| Formula | Space group | Method | CIE L* |
|---|---|---|---|
| Cu2RuIrAg2 | Ibam, No. 72 | ML-r²SCAN | 86 |
| VZrSn | I4/mmm, No. 139 | ML-r²SCAN | 76 |